Surrogate-model predictions

With estimated hybrid DFT (HSE06), we obtain for the S_O-Ti_Al associate in α-alumina in No. 167 (remark: shallow levels aren't counted) a transition level above valence band (+3/+1) of 1.17 eV.